ML estimates

When AgK3S2 (#167) (temperature: 300 K) is calculated with ML-r2SCAN+rVV10, the isotopically pure lattice thermal conductivity is 1.71 W/(m K).
When La migration by the vacancy mechanism in La3Sc5O12 (Ia-3d) (charge: 3, path: the easiest) is calculated with ML-HSE06 on a learned potential's paths, the migration barrier is 2.40 eV.
When a neutral oxygen vacancy (VO) in Po2Ir2O7 (#227) (O-rich limit) is calculated with ML-r2SCAN, the E_f is 1.97 eV.
When nitrogen on the sulfur site (NS) in SrS (#225) is calculated with ML-HSE06 (remark: further charges may be stable), the (0/−) charge transition level above the VBM is 1.85 eV.
We ran ML-HSE06 on As2W2O9 (#167) and found that its estimated bandgap is 3.27 eV.
We ran ML-HSE06+SOC on Ge/In0.125Al0.5Ga0.375As on Si0.5Ge0.5(110) (remark: this method failed a lab check) and found that its Ec(second layer) - Ec(first layer) is 0.11 eV.
When NbV3Li4O12 (#146) is calculated with ML-r2SCAN, the static dielectric constant κ is 23.8.
When chromium on the gallium site (CrGa) in Ga2LaP3 (#36) is calculated with ML-HSE06 (remark: further charges may be stable), the (0/−) charge transition level above the VBM is 0.50 eV.